A fitted model's guesses for known or invented materials (not first-principles results)

With ML-r²SCAN with HSE06 band edges, we obtain for AlGaAs2(001) contacted by WB (remark: this method failed a lab check) an n-SBH of 0.96 eV.

Calculations on CdS(10-10) contacted by ErPt2 with ML-r2SCAN yield a specific interface energy γi of -0.09 J m-2.

Calculations on the Ru(0001)/SrMoO4(001) (scheelite type) interface with ML-r²SCAN+rVV10 with HSE06 band edges yield an n-SBH of 1.05 eV.

Calculations on the junction between In0.1875Ga0.8125As0.6875Sb0.3125 and Al0.25In0.75As, (001) orientation, at the in-plane lattice constant of InP with ML-HSE06+SOC (remark: this method failed a lab check) yield a VBO (first layer − the second layer) of 0.38 eV.